crystal, space group, theory, remark, result
Pt7Ir9In29Sc14Er2, "Amm2, No. 38", ML-r2SCAN, -, avg. Im ε_inter for λ from 800 to 2500 nm 34.6
K2Rb2U3HgO12, Im-3m, ML-HSE06, -, bandgap calculated with spin–orbit coupling (SOC) 2.91 eV
Ba5RhI5, C2/m, ML-r2SCAN+rVV10, -, cohesive energy of the solid 3.71 eV per atom
Ti-Nb-Pd compound Ti6Nb5Pd, "Immm, No. 71", ML-r2SCAN, -, tensile modulus 69 GPa
Ba3Rh7Si2, R-3m, ML-r2SCAN, -, ε2 at 1 eV excluding the intraband (Drude) term 41.0
lithium calcium arsenide LiCaAs, "F-43m, No. 216", ML-r2SCAN, -, electron effective mass mn* (density of states) 1.44 m_e
CdDy3Si2Cl5O7, "P-1, No. 2", ML-r2SCAN, 4f levels left out, predicted slope of the minimum direct gap vs. ln(V/V0) -3.05 eV
C18H20N8P2Pb, "C2, No. 5", ML-r2SCAN+rVV10 shifted to the HSE06 gap, -, predicted absorption onset relative to the band gap 0.066 eV
IrGa3Al9SrF3, "R-3m, No. 166", ML-r2SCAN, -, B/G ratio 1.90
Rh4Ir4Ga7ZnNb8, "P-6m2, No. 187", ML-r2SCAN, -, bandgap calculated with spin–orbit coupling (SOC) 0.00 eV
C13H10BrNO2, "P-1, No. 2", ML-r2SCAN+rVV10, -, effective hole mass for density of states calculations 7.8 m_e
sodium zinc oxide Na4ZnO3, "Cc, No. 9", ML-r2SCAN, -, effective hole mass for density of states calculations 12.5 m_e
Mg3K2Ge2Te8, "P-1, No. 2", ML-r2SCAN+rVV10, -, pressure derivative of the band gap -91 meV/GPa
lithium protactinium tantalum oxide LiPa2TaO8, "P-42m, No. 111", ML-r2SCAN, -, effective hole mass for density of states calculations 3.49 m_e
V2MoO8 (010) (Cmm2) with a GaO2H (100) (Pnma) overlayer, -, ML-r2SCAN+rVV10 with HSE06 band edges, -, conduction band offset ΔEc (positive if lower in V2MoO8) 2.52 eV
germanium dioxide (110) (P42/mnm) deposited on cadmium telluride (110) (F-43m), -, ML-r2SCAN+rVV10, -, interfacial dipole energy 1.06 eV